Estimates for ideal, clean interfaces

crystal	theory	remark	W$_{sep}$ [J m⁻²]
V(110) deposited on B-terminated aluminium diboride-structured TaB$_{2}$(0001)	ML-r²SCAN+rVV10	this method has passed no lab check, and failed one on pairs that react	5.68
Fe(110) [Im$\bar{3}$m]/Si(111) [Fd$\bar{3}$m]	ML-r²SCAN+rVV10	this method failed a lab check: work of separation	3.29
Zn(0001) deposited on rock salt-structured ScN(001)	ML-r²SCAN+rVV10	this method failed its lab check	1.1
SrTiN$_{2}$(001) [P4/nmm]/NaMgF$_{3}$(001) [Pnma]	ML-r²SCAN+rVV10	-	0.57
YGe(111) [Cmcm]/MgSiAs$_{2}$(100) [I$\bar{4}$2d]	ML-r²SCAN+rVV10	this method failed a lab check: work of separation	1.55
PdCoO$_{2}$(0001) [R$\bar{3}$m]/YCuS$_{2}$(100) [Pnma]	ML-r²SCAN+rVV10	this method failed a lab check: work of separation	2.26
YGe$_{3}$(010) [Cmcm]/Ti$_{2}$C(100) [Fd$\bar{3}$m]	ML-r²SCAN+rVV10	-	2.84
K(100) [Im$\bar{3}$m]/TaS$_{2}$(0001) [P6$_{3}$/mmc]	ML-r²SCAN+rVV10	-	1.55
Fm-3m Au(100) on P-3m1 Ba3MgNb2O9(0001)	ML-r²SCAN+rVV10	this method failed a lab check: work of separation	0.9
Nb$_{2}$GaC(0001) [P6$_{3}$/mmc]/Sb$_{2}$Te$_{2}$Se(0001) [R$\bar{3}$m]	ML-r²SCAN+rVV10	this method failed a lab check: work of separation	2.48
P21/c MoO2(10-1) on R-3c LaAlO3(0001)	ML-r²SCAN+rVV10	this method failed a lab check: work of separation	1.18
PrHg(111) [Pm$\bar{3}$m]/Al(111) [Fm$\bar{3}$m]	ML-r²SCAN+rVV10	-	1.91